A fitted model's guesses for materials that may not exist:

thallium platinum tin nitride Tl2Pt3SnN6 (P21) / ML-r2SCAN shifted to the HSE06 gap / index of refraction at 589 nm: 3.73
LaPd2Al (C2/m) / ML-DFT-r2SCAN / Poisson's ratio ν: 0.356
Au-Al-Sn compound Au9Al2Sn (P4/mmm) / ML-DFT-r2SCAN / reflectance at the dip: 59.4 %
Ca-Hf-Zn compound CaHfZn4 (P-3m1) / ML-DFT-r2SCAN / T_vis of a 10 nm film: 29.7 %